Q: What is the ML-estimated effective electron mass of ZnLa2Se4 (Fd-3m)?
A: 0.461 m₀.